{"formula": "Be(0001) on a TiSi(001) substrate", "xc": "ML-r²SCAN+rVV10", "remark": "this method failed a lab check", "interfacial cleavage energy [J/m²]": 2.66}
{"formula": "VIr3", "sg": "Pm-3m", "xc": "ML-DFT (r2SCAN)", "remark": "without LO-TO splitting", "maximum zone-center phonon frequency (no LO-TO splitting) [cm⁻¹]": 204}